Q: What does ML-HSE06 with spin-orbit coupling give for Rb4YbTe3Pt3 [Fm-3m]?
A: The predicted band gap is 0.42 eV.

Q: What does ML-DFT-HSE06 give for intermetallic VPtOsAl [#216]?
A: The predicted band gap is 0.00 eV.

Task: estimate the ML-HSEsol result for Zn₅BAsP₂O₁₄ [#111].
Answer: predicted band gap 4.91 eV

Q: What does ML-DD-r2SCANH with spin-orbit coupling give for Sr4In2O2Se5 [P4/mbm]?
A: The predicted band gap is 3.08 eV.

Task: estimate the ML-DFT-HSE06 result for KBOF₂ [#14].
Answer: predicted band gap 8.35 eV

Task: estimate the ML-DD-r2SCANH with spin-orbit coupling result for LaTeSO₆ [#12].
Answer: predicted band gap 4.58 eV

Task: estimate the ML-DFT-HSE06 result for RbMg₄Mn₇Cr₂SbO₂₃ [#65].
Answer: predicted band gap 1.91 eV

Task: estimate the ML-DFT-HSE06 result for RaNa₄La₆Ga₂Sb₂P₈ [#2].
Answer: predicted band gap 0.79 eV